BaGaAtO6 (P312, #149) | ML-r2SCAN meta-GGA | conduction-band effective mass along c: 0.8 m0
HfGaMoCo (F-43m, #216) | ML-r2SCAN meta-GGA | interband part of Im ε(ω) at a photon energy of 3 eV: 20